Estimates for ideal, clean interfaces

ML-estimated r²SCAN+rVV10 run on RuB2(110)/KI(110) junction (remark: this method failed a lab check: work of separation) finished: ideal work of separation = 0.59 J/m²
ML-estimated r²SCAN+rVV10 run on PbS(100)/K2Te(111) junction finished: ideal work of separation = 0.29 J/m²
ML-estimated r²SCAN+rVV10 run on Pt5Se4(001)/Y2Si2O7(110) junction (remark: this method failed a lab check: work of separation) finished: ideal work of separation = 0.58 J/m²
ML-estimated r²SCAN+rVV10 run on Pa-3 PdSb2(111) on Fm-3m Pb(111) finished: ideal work of separation = 1.66 J/m²
ML-estimated r²SCAN+rVV10 run on LiI(111)/La2O2S(0001) junction finished: ideal work of separation = 0.87 J/m²
ML-estimated r²SCAN+rVV10 run on Pnma YScO3(001) on F-43m VFeSb(110) finished: ideal work of separation = 2.36 J/m²
ML-estimated r²SCAN+rVV10 run on RuB2(001)/ZnSnF6(11-20) junction (remark: this method failed a lab check: work of separation) finished: ideal work of separation = 1.44 J/m²
ML-estimated r²SCAN+rVV10 run on Pm-3m BaMoO3(111) on P-6m2 NbN(10-10) finished: ideal work of separation = 2.97 J/m²
ML-estimated r²SCAN+rVV10 run on P-3m1 PtSe2(0001) on P63/mmc Zr2InN(10-10) finished: ideal work of separation = 1.16 J/m²
ML-estimated r²SCAN+rVV10 run on PtSi(100)/AlAs(100) junction (remark: this method failed a lab check: work of separation) finished: ideal work of separation = 2.07 J/m²
ML-estimated r²SCAN+rVV10 run on CoS2(100)/La2GeI2(0001) junction (remark: this method failed a lab check: work of separation) finished: ideal work of separation = 0.33 J/m²
ML-estimated r²SCAN+rVV10 run on Co2Al9(011)/4H SiC(0001)B junction (remark: this method failed a lab check: work of separation) finished: ideal work of separation = 3.29 J/m²
ML-estimated r²SCAN+rVV10 run on P4/nmm Ta2Se(001) on Fm-3m LaBi(100) finished: ideal work of separation = 0.6 J/m²
ML-estimated r²SCAN+rVV10 run on MnAl(001)/Y3GaO6(110) junction (remark: this method failed a lab check: work of separation) finished: ideal work of separation = 1.31 J/m²
ML-estimated r²SCAN+rVV10 run on I41/amd Sn(100) on Pbam Ca2SnO4(010) (remark: this method failed a lab check: work of separation) finished: ideal work of separation = 1.28 J/m²
ML-estimated r²SCAN+rVV10 run on Co(0001) on B-ended MoB2(0001) (rhombohedral MoB2 structure) (remark: this method has passed no lab check, and failed one on pairs that react) finished: ideal work of separation = 4.58 J/m²
ML-estimated r²SCAN+rVV10 run on Ca(111) coating on TiAl-terminated Ti3AlC(001) (remark: this method has passed no lab check, and failed one on pairs that react) finished: ideal work of separation = 1.54 J/m²
ML-estimated r²SCAN+rVV10 run on TiSb2(112)/Ti2N(210) junction finished: ideal work of separation = 2.88 J/m²
ML-estimated r²SCAN+rVV10 run on hexagonal MoTe2(0001)/SrCaSi(001) junction finished: ideal work of separation = 0.68 J/m²
ML-estimated r²SCAN+rVV10 run on TiC(100)/RbO(001) junction (remark: this method failed a lab check: work of separation) finished: ideal work of separation = 0.33 J/m²
ML-estimated r²SCAN+rVV10 run on Ta(110)/NiAl(111) junction finished: ideal work of separation = 4.28 J/m²
ML-estimated r²SCAN+rVV10 run on Cu2GeTe3(010)/CoCr2O4(110) junction (remark: this method failed a lab check: work of separation) finished: ideal work of separation = 1.05 J/m²
ML-estimated r²SCAN+rVV10 run on Mo5Ge3(110)/Rh2P(110) junction finished: ideal work of separation = 3.22 J/m²
ML-estimated r²SCAN+rVV10 run on NbRu(101)/AuSn(0001) junction finished: ideal work of separation = 2.81 J/m²
ML-estimated r²SCAN+rVV10 run on Rh(001) coating on MgO(001) (remark: this method failed a lab check: a work of adhesion's change between two substrates) finished: ideal work of separation = 1.18 J/m²
ML-estimated r²SCAN+rVV10 run on CaGeN2(110)/La2SiO5(100) junction finished: ideal work of separation = 1.37 J/m²
ML-estimated r²SCAN+rVV10 run on I4/mcm Zr2Ni(101) on I-42d ZnGeP2(110) (remark: this method failed a lab check: work of separation) finished: ideal work of separation = 3.33 J/m²
ML-estimated r²SCAN+rVV10 run on Ag(111)/CsF(100) junction (remark: this method failed a lab check: work of separation) finished: ideal work of separation = 0.3 J/m²
ML-estimated r²SCAN+rVV10 run on PdGa(110)/NaLuS2(0001) junction (remark: this method failed a lab check: work of separation) finished: ideal work of separation = 0.87 J/m²
ML-estimated r²SCAN+rVV10 run on ScPt(110)/LaScO3(100) junction (remark: this method failed a lab check: work of separation) finished: ideal work of separation = 1.82 J/m²
ML-estimated r²SCAN+rVV10 run on Fe3Al2Si4(010)/ZrTe2(0001) junction finished: ideal work of separation = 0.9 J/m²
ML-estimated r²SCAN+rVV10 run on Fm-3m Cu(100) on I-42d CuBS2(103) (remark: this method failed a lab check: work of separation) finished: ideal work of separation = 1.4 J/m²